Calculated results with some random noise added

Q: What does approximate HSE06 give for a complex of Li at an interstitial site and one Au atom in place of a host Si atom at nearest-neighbour separation in diamond cubic Si?
A: The transition level below conduction band (0/-1) is -0.19 eV.

Q: What does approximate HSE06 give for a C atom occupying an O site paired with N in place of one O atom in polar orthorhombic HfO2 (Pca21) (remark: C_O–N_O(+5) may not be converged)?
A: The +5/+3 level relative to the VBM is 2.72 eV.